Learned estimates of DFT results (not calculations).

We ran ML-r2SCAN, quasi-harmonic to first order on hexagonal ordered Zr0.25Ti0.75 (P6/mmm, hexagonal) and found that its mean linear thermal expansion coefficient at room temperature from r2SCAN is 7.5 ×10⁻⁶ K⁻¹. We ran ML-r²SCAN on monoclinic Sc(NaPO4)(Na2PO4)·Na2O (P2_1/c, monoclinic) and found that its shear modulus is 36.7 GPa. When Na3Li2Si15 (R3m) is calculated with ML-r²SCAN, the estimated band gap E_g is 0.00 eV. When BaHfTa2N4 (P-1) is calculated with ML-r²SCAN, the B_0 is 196 GPa. When rhombohedral Sr2SeO (R-3m, rhombohedral) is calculated with ML-r2SCAN and r2SCAN+rVV10, the high-frequency dielectric constant ε_∞ is 4.30. When the junction between LaxY1−xScO3 (x = 0.5) and SrZrO3, coherently strained to (001)-oriented Ba0.5Pb0.5Hf0.75Ti0.25O3 is calculated with an ML model of a dielectric-dependent hybrid with spin–orbit coupling (remark: this method failed a lab check), the valence band discontinuity ΔE_v (positive if higher in the first layer) is 0.56 eV. When rhombohedral CdSbO3 (R3, rhombohedral) is calculated with ML-DD-r2SCANH with spin-orbit coupling, the estimated band gap E_g is 2.59 eV. When the hexagonal BaAgP(10-10)/rhombohedral BaTiO3(11-20) heterojunction is calculated with ML-r2SCAN+rVV10 with HSE06 band edges, the valence band discontinuity ΔE_v (positive if higher in the film) is 3.47 eV. When cubic Rb2LiAlH6 (Fm-3m, cubic) is calculated with ML-r²SCAN, the B_0 is 29.0 GPa. When orthorhombic KGdCuO3 (Immm, orthorhombic) is calculated with ML-r2SCAN+U, the effective mass (holes) is 0.98 m_0. When monoclinic In2SiPt2 (Cm, monoclinic) is calculated with ML-r²SCAN, the B_0 is 122 GPa. When the orthorhombic SrGd2O4(100)/loellingite FeAs2(010) heterojunction is calculated with ML-r2SCAN+rVV10 with HSE06 band edges (remark: 4f levels left out), the valence band discontinuity ΔE_v (positive if higher in the film) is -0.98 eV. When the (110) surface of YRuGa2 (Cmcm) is calculated with ML-r²SCAN, the surface energy σ is 1.31 J/m^2. When Cr migration by the vacancy mechanism in CrZn15 (P-6m2) (path: the easiest) is calculated with ML-r2SCAN on a learned potential's paths, the E_m is 1.55 eV. We ran ML-r2SCAN+rVV10 on amorphous B91Na9 oxynitride with 60% N (remark: a learned potential made the glass) and found that its mass density (ρ) is 2.18 g/cm3. When monoclinic Co8Pd2RhAu (P2_1/c, monoclinic) is calculated with ML-r²SCAN, the shear modulus is 73 GPa. We ran ML-r2SCAN+rVV10 on the TiN(001)/Mo2C(110) interface (remark: this method failed a lab check) and found that its ideal work of separation is 2.91 J/m^2. When Ce(001) on NaTaO3(001) (orthorhombic perovskite structure) is calculated with ML-r2SCAN+rVV10 with HSE06 band edges, the Φ_Bn is -0.05 eV. When the body-centered tetragonal In(101)/cubic IrP3(110) contact is calculated with ML-r2SCAN+rVV10 with HSE06 band edges (remark: this method failed a lab check), the Φ_Bn is 1.05 eV. When Tc dissolved in Co (hcp) at 600 K is calculated with ML-r²SCAN, the grain boundary segregation free energy is -0.22 eV. We ran ML-r2SCAN+U+rVV10 on the monoclinic CuWO5 (101) surface (C2/m, monoclinic) and found that its E_vac − E_VBM is 7.66 eV. We ran ML-r²SCAN on monoclinic Ca3La2Al2TeO12 (C2, monoclinic) and found that its shear modulus is 85 GPa. We ran ML-r2SCAN with HSE06 band edges on Pt on AlGaN2(000-1) (remark: this method failed a lab check) and found that its Φ_Bn is 2.13 eV. When TaPd3 on ZnO(000-1) is calculated with ML-r²SCAN, the specific interface energy γ_i is 0.52 J/m^2.